Surrogate-model predictions

At the estimated r²SCAN+rVV10 level, Cu (111) covered by CuSe2 (010) shows a work of separation W_sep of 1.6 J m-2.

According to estimated r²SCAN+rVV10, W5Si3 (110) covered by NbIr (101) has a work of separation W_sep of 4.77 J m-2.

According to estimated r²SCAN+rVV10, P4/nmm ZrS(001) on I4/mmm In(110) has a work of separation W_sep of 0.82 J m-2.

According to estimated r²SCAN+rVV10, R-3m RbHoSe2(10-14) on Pnma SnSe(100) has a work of separation W_sep of 0.52 J m-2.

According to estimated r²SCAN+rVV10, R-3m HgIn(01-12) on P4mm BaTiO3(210) (remark: this method failed a lab check: work of separation) has a work of separation W_sep of 0.91 J m-2.

At the estimated r²SCAN+rVV10 level, Im-3m Nb(100) on Aea2 Si2CN4(100) (remark: this method failed a lab check: work of separation) shows a work of separation W_sep of 2.5 J m-2.

According to estimated r²SCAN+rVV10, Ge (100) covered by ZnGa2Se4 (001) has a work of separation W_sep of 1.5 J m-2.

According to estimated r²SCAN+rVV10, Mg4Nb2O9 (0001) covered by Ni3C (01-12) (remark: this method failed a lab check: work of separation) has a work of separation W_sep of 1.92 J m-2.

According to estimated r²SCAN+rVV10, the Re (0001)/rutile-structured SiO2 (110) interface (remark: this method failed a lab check: a work of adhesion's change between two substrates) has a work of separation W_sep of 1.22 J m-2.

According to estimated r²SCAN+rVV10, YPt3 (100) covered by TaS2 (0001) has a work of separation W_sep of 1.97 J m-2.

At the estimated r²SCAN+rVV10 level, ZrOS (100) covered by Co2FeAl (100) (remark: this method failed a lab check: work of separation) shows a work of separation W_sep of 2.71 J m-2.

At the estimated r²SCAN+rVV10 level, Pnma PdSi(111) on Im-3m Nb(100) shows a work of separation W_sep of 4.5 J m-2.